Estimates for ideal, clean interfaces

Compound & Functional & Remark & Work of separation per unit area [J/m^2] \\
\hline
Cd(10-10) [P6$_3$/mmc] on top of TiSi$_2$(001) [Cmcm] & estimated r2SCAN+rVV10 & - & 1.36 \\
TaN(10-10) [P-6m2] on top of PtAs$_2$(110) [Pa-3] & estimated r2SCAN+rVV10 & this method failed a lab check: work of separation & 0.97 \\
CoAl(110) [Pm-3m] on top of DyCl$_3$(001) [Cmcm] & estimated r2SCAN+rVV10 & this method failed a lab check: work of separation & 0.56 \\
P6/mmm TiB2(0001) on Cmcm Pd3S(001) & estimated r2SCAN+rVV10 & - & 4.76 \\